Q: What does ML-r2SCAN give for tI16-B2CO?
A: The Debye temperature of the mean phonon frequency is 1456 K.

Task: estimate the ML-r2SCAN+U result for the (311) surface of K3Rb6Co2Rh3F22 [Cmc21].
Answer: filled surface states above valence top 0.24 eV